Machine-learning estimates, not calculations

Calculations on trigonal Ti2O(01-11) deposited on trigonal BaMg2Sb2(10-11) with estimated r2SCAN+rVV10 (remark: this method failed a lab check: work of separation) yield a work of separation W_sep of 1.2 J m-2.

With estimated r2SCAN+rVV10, we obtain for P63mc MoN(10-10) on Pnma CaSnO3(010) (remark: this method failed a lab check: work of separation) a work of separation W_sep of 3 J m-2.

Calculations on cubic NaF(100) deposited on cubic Sc4C3(100) with estimated r2SCAN+rVV10 yield a work of separation W_sep of 1.1 J m-2.

With estimated r2SCAN+rVV10, we obtain for Be(0001) deposited on Sr-terminated orthorhombic perovskite-structured SrZrO3(101) (remark: this method failed a lab check: a work of adhesion's change between two substrates) a work of separation W_sep of 1 J m-2.

Calculations on fcc Ag(100) deposited on tetragonal CuAl2(110) with estimated r2SCAN+rVV10 yield a work of separation W_sep of 2.1 J m-2.

With estimated r2SCAN+rVV10, we obtain for Pb(111) deposited on rhombohedral trifluoride-structured AlF3(11−20) (remark: this method failed a lab check: a work of adhesion's change between two substrates) a work of separation W_sep of 0.2 J m-2.

With estimated r2SCAN+rVV10, we obtain for tetragonal Nb3Si(110) deposited on cubic MgPd(110) a work of separation W_sep of 3.2 J m-2.

With estimated r2SCAN+rVV10, we obtain for cubic NaCl(100) deposited on cubic CuCl(100) a work of separation W_sep of 0.4 J m-2.

Calculations on Ir(111) deposited on Ti-terminated 312 MAX-structured Ti3SiC2(0001) with estimated r2SCAN+rVV10 (remark: this method has passed no lab check, and failed one on pairs that react) yield a work of separation W_sep of 6.1 J m-2.

Calculations on orthorhombic Pd2B(101) deposited on orthorhombic CaNb2O4(010) with estimated r2SCAN+rVV10 (remark: this method failed a lab check: work of separation) yield a work of separation W_sep of 1.6 J m-2.

With estimated r2SCAN+rVV10, we obtain for tetragonal MnIr(110) deposited on pyrochlore La2Zr2O7(110) (remark: this method failed a lab check: work of separation) a work of separation W_sep of 1.2 J m-2.

With estimated r2SCAN+rVV10, we obtain for cubic FeCo(110) deposited on α-SrBr2(001) (remark: this method failed a lab check: work of separation) a work of separation W_sep of 0.7 J m-2.

Calculations on orthorhombic Rh2O3(100) deposited on orthorhombic Sb2S3(100) with estimated r2SCAN+rVV10 yield a work of separation W_sep of 1.1 J m-2.

Calculations on L12 Ni3Si(110) deposited on antifluorite K2Te(110) with estimated r2SCAN+rVV10 (remark: this method failed a lab check: work of separation) yield a work of separation W_sep of 1.2 J m-2.

With estimated r2SCAN+rVV10, we obtain for P63/mmc La(0001) on F-43m GaP(111)B (remark: this method failed a lab check: work of separation) a work of separation W_sep of 2.6 J m-2.

Calculations on Ga(010) on NiGe(011) (MnP structure) with estimated r2SCAN+rVV10 (remark: this method has passed no lab check, and failed one on pairs that react) yield a work of separation W_sep of 2 J m-2.

With estimated r2SCAN+rVV10, we obtain for cubic CoAl(110) deposited on perovskite GdScO3(100) (remark: this method failed a lab check: work of separation) a work of separation W_sep of 1.5 J m-2.

With estimated r2SCAN+rVV10, we obtain for cubic KMgF3(100) deposited on orthorhombic Bi2SiO5(100) a work of separation W_sep of 1 J m-2.

Calculations on Pm-3m ScRh3(100) on F-43m BeTe(110) with estimated r2SCAN+rVV10 (remark: this method failed a lab check: work of separation) yield a work of separation W_sep of 2.7 J m-2.

Calculations on C15 ScNi2(100) deposited on trigonal BaMg2Bi2(10-11) with estimated r2SCAN+rVV10 (remark: this method failed a lab check: work of separation) yield a work of separation W_sep of 1.7 J m-2.

With estimated r2SCAN+rVV10, we obtain for Pt(001) deposited on Zr-terminated orthorhombic perovskite-structured CaZrO3(010) (remark: this method failed a lab check: a work of adhesion's change between two substrates) a work of separation W_sep of 1.9 J m-2.

Calculations on hexagonal Zn(0001) deposited on cubic LaRu2(110) with estimated r2SCAN+rVV10 yield a work of separation W_sep of 2.7 J m-2.

Calculations on I4/m Ta4N5(001) on P213 CoSi(100) with estimated r2SCAN+rVV10 yield a work of separation W_sep of 2.3 J m-2.

With estimated r2SCAN+rVV10, we obtain for fcc Ag(111) deposited on orthorhombic Nb2C(100) a work of separation W_sep of 2.5 J m-2.